Formula  Theory  Remark  Energy of formation from the elements [eV per atom]
glassy Ta25Te67Se8  ML-r2SCAN+rVV10  a learned potential made the glass  -0.3
melt-quenched amorphous SiHfBOxNy (Si:Hf:B = 67:26:7, O:N = 66:34)  ML-r2SCAN+rVV10  a learned potential made the glass  -2.4
glassy Hf64C30H6 (mass density 1.824 g cm⁻³)  ML-r2SCAN+rVV10  a learned potential made the glass  -0.4
glassy 36BaO–35ZrO2–29SiO2 (mol%)  ML-r2SCAN+rVV10  a learned potential made the glass  -3.4